Estimates for ideal, clean interfaces

Crystal & Functional & Remark & Work of separation [J/m^2] \\
\hline
fcc Co (111) on top of VN (100) & ML-predicted r2SCAN+rVV10 & - & 2.88 \\
OsAl₂ (001) on top of ZnO₂H₂ (010) & ML-predicted r2SCAN+rVV10 & - & 1.7 \\
Tl (101̄0) on top of GeS (100) & ML-predicted r2SCAN+rVV10 & this method failed a lab check: work of separation & 0.48 \\
NaLuS₂ (101̄4) on top of LiCoO₂ (101̄4) & ML-predicted r2SCAN+rVV10 & - & 0.58 \\
La (001)–C-terminated ζ-Fe2N-structured W₂C (110) interface & ML-predicted r2SCAN+rVV10 & this method has passed no lab check, and failed one on pairs that react & 3.21 \\
Li₂O (111) on top of cubic HfO₂ (111) & ML-predicted r2SCAN+rVV10 & - & 0.45 \\
Mo₅Si₃ (110) on top of LuNbO₄ (010) & ML-predicted r2SCAN+rVV10 & this method failed a lab check: work of separation & 1.26 \\
CoSi₂ (111) on top of CuAu (001) & ML-predicted r2SCAN+rVV10 & - & 3.25 \\
YB₆ (111) on top of ZrSe₂ (0001) & ML-predicted r2SCAN+rVV10 & this method failed a lab check: work of separation & 0.49 \\
YZn (110) on top of Ca₃Ti₂O₇ (110) & ML-predicted r2SCAN+rVV10 & this method failed a lab check: work of separation & 1.47 \\
Pm-3m YbHg(100) on Im-3m Nb(100) & ML-predicted r2SCAN+rVV10 & - & 2.66 \\
P63/mmc Co(10-10) on R-3m CaGa2As2(10-14) & ML-predicted r2SCAN+rVV10 & this method failed a lab check: work of separation & 2.3 \\
F-43m ZnTe(100) on F-43m InP(110) & ML-predicted r2SCAN+rVV10 & - & 0.65 \\
PdGa (100) on top of SiO₂ (100) [I4̄2d] & ML-predicted r2SCAN+rVV10 & this method failed a lab check: work of separation & 1.59 \\
Au (111)–rock salt-structured ZrC (110) interface & ML-predicted r2SCAN+rVV10 & this method has passed no lab check, and failed one on pairs that react & 2.97 \\
Pm-3m Cu3Au(100) on P6/mmm SrPd5(10-10) & ML-predicted r2SCAN+rVV10 & - & 3.42 \\
Co(0001) on GaPO4(01−12) (berlinite structure) & ML-predicted r2SCAN+rVV10 & this method failed a lab check: a work of adhesion's change between two substrates & 1.37 \\
Pm-3m LaPb3(100) on P42/mnm SnO2(100) & ML-predicted r2SCAN+rVV10 & this method failed a lab check: work of separation & 1.89 \\
Fd-3m LaRh2(110) on P21/m ZrSe3(001) & ML-predicted r2SCAN+rVV10 & this method failed a lab check: work of separation & 1.93 \\
CrB₄ (001) on top of Re (0001) & ML-predicted r2SCAN+rVV10 & - & 5.52 \\
Mn₅Ge₃ (101̄0) on top of AlF₃ (011̄2) & ML-predicted r2SCAN+rVV10 & this method failed a lab check: work of separation & 0.52 \\
SrPd₅ (112̄1) on top of Nb₅N₆ (0001) & ML-predicted r2SCAN+rVV10 & - & 2.78 \\
ZrRh₃ (100) on top of MoP₂ (010) & ML-predicted r2SCAN+rVV10 & - & 4.01 \\
MgB₉N (101̄1) on top of TaVO₅ (101) & ML-predicted r2SCAN+rVV10 & - & 1.54 \\